Estimates, from a fitted model

Table. ML-estimated band gap [eV].
TlBaI$_{3}$ | 3.17
BiSe0.95S0.05I | 1.33
SiSn$_{2}$PbSe$_{6}$ | 1.35
PbTeIr | 0.43
Mo$_{6}$SnEu$_{4}$O$_{22}$ | 1.98
Sc6CdIn2Se13 | 1.38
W$_{3}$Rb$_{2}$Se$_{3}$O$_{16}$ | 3.63
In$_{1.1}$Ag$_{0.91}$Se$_{2.09}$ | 1.21
N$_{2}$H$_{8}$Cu$_{0.95}$Zn$_{0.05}$Cl$_{2}$Br$_{2}$ (Cmce, orthorhombic) | 2.54
Fe0.1B0.9Sb | 0.96
Cs$_{2}$PtBr$_{5.94}$Cl$_{0.06}$ | 1.83
BiCr$_{4}$LiO$_{14}$ | 1.93
ZnYbKSe$_{3}$ | 1.86
Co$_{0.98}$Mg$_{0.02}$NiW$_{0.028}$O$_{3}$ | 0.99
HgLa$_{2}$Se$_{4}$ | 1.54
TlEr$_{0.99}$Y$_{0.01}$Se$_{2}$ | 1.49
Pd$_{3}$SrCs$_{2}$ | 1.48
ZnRb$_{2}$SiS$_{4}$ (I$\bar{4}$, tetragonal) | 4.06
Fe$_{2}$SO$_{2}$ (P6$_{3}$/mmc, hexagonal) | 1.23
GaH$_{12}$N$_{3}$O$_{15}$ | 4.65
RbLiCl2 | 8.24
NiTlSbTe$_{2}$Se | 0.30
Cs1 Ir1 O8 S2 | 2.94
GdSnO3 | 3.09